Estimated by a model fitted to DFT

Q: What does surrogate r2SCAN+rVV10 give for Fm-3m NbN(100) on P21/m Ta2Se3(10-1)?
A: The work of separation is 1.1 J/m².

Task: estimate the surrogate r2SCAN+rVV10 result for Pm-3m MgAg(100) on P-31c Ti6O(10-10).
Answer: work of separation 2.9 J/m²

Task: estimate the surrogate r2SCAN+rVV10 result for a Ni(001) coating on SrVO3(110) (cubic perovskite type) (remark: this method has passed no lab check, and failed one on pairs that react).
Answer: work of separation 1.8 J/m²

Q: What does surrogate r2SCAN+rVV10 give for α-Pa(101) on top of hexagonal ZnO(11-20) (remark: this method failed a lab check: work of separation)?
A: The work of separation is 3.4 J/m².